Surrogate-model predictions

Compound, Theory, Remark, Work of separation [J/m²]
film of P21/m MoTe2(001) on Cmcm SrSn(111), surrogate r2SCAN+rVV10, -, 0.73
Ba(110) on SiO2(0001) (quartz structure), surrogate r2SCAN+rVV10, this method failed a lab check: a work of adhesion's change between two substrates, 0.4
film of Pm-3m ScRh3(111) on P6/mmm LaCu2(0001), surrogate r2SCAN+rVV10, -, 3.3
film of C2/m Nb6C5(11-1) on I-42m Cu2HgSiTe4(103), surrogate r2SCAN+rVV10, this method failed a lab check: work of separation, 2.43
film of Pm-3n Nb3Sn(111) on Pnma PbCl2(001), surrogate r2SCAN+rVV10, this method failed a lab check: work of separation, 1.4
film of P63/mmc BaNiO3(11-20) on P2/c MgWO4(010), surrogate r2SCAN+rVV10, -, 1.16
film of P6/mmm TiB2(0001) on Pm-3m LaMg(110), surrogate r2SCAN+rVV10, -, 3.69
film of P63/mmc Zn(0001) on P-3m1 SrZn2As2(10-11), surrogate r2SCAN+rVV10, this method failed a lab check: work of separation, 0.85
film of P63/mmc PtSn(10-10) on I-42d ZnSnP2(101), surrogate r2SCAN+rVV10, this method failed a lab check: work of separation, 1.41
film of P63/m Si3N4(10-10) on R-3m TlBiTe2(0001), surrogate r2SCAN+rVV10, -, 0.62
film of Pm-3m LaPd3(110) on Imm2 Cu2GeTe3(010), surrogate r2SCAN+rVV10, -, 1.82
film of Fd-3m LaRh2(111) on I4/mcm Pt3Ge(211), surrogate r2SCAN+rVV10, -, 3.57
P63/mmc Nb2GaC(0001) on Pm-3m Pd3Sn(111), surrogate r2SCAN+rVV10, -, 4.08
film of P6/mmm YGa2(0001) on P63/mmc LaSeF(10-12), surrogate r2SCAN+rVV10, this method failed a lab check: work of separation, 1.56
film of P21/m HfSe3(001) on F-43m GaN(110), surrogate r2SCAN+rVV10, -, 0.39
Fm-3m ScAs(100) on P63/mmc Ta2AlC(0001), surrogate r2SCAN+rVV10, -, 3.23
film of Fm-3m Ni(100) on C2/m In2Ge2O7(010), surrogate r2SCAN+rVV10, this method failed a lab check: work of separation, 1.75
P63/m PrBr3(10-11) on F-43m CdS(100), surrogate r2SCAN+rVV10, -, 0.55
P4/mmm NbIr(110) on Cmce CoGe2(201), surrogate r2SCAN+rVV10, -, 4.07
Pm-3m ZrRu(100) on P21/c Ca3WO6(010), surrogate r2SCAN+rVV10, this method failed a lab check: work of separation, 2.7
film of P63/mmc Tm(10-10) on I4/mmm MoSi2(110), surrogate r2SCAN+rVV10, -, 3.36
P-3m1 Sb2Te(0001) on Pna21 MgSiN2(010), surrogate r2SCAN+rVV10, this method failed a lab check: work of separation, 0.43
film of Cmcm LaRh(010) on Pm-3m LuPd(110), surrogate r2SCAN+rVV10, -, 1.81
film of Pm-3m LaPd3(111) on P4/nmm BaHCl(001), surrogate r2SCAN+rVV10, this method failed a lab check: work of separation, 0.56